Q: What does ML-r²SCAN give for Sc5PC4 in Immm?
A: The intrinsic resistivity at 300 K is 37.1 μΩ cm.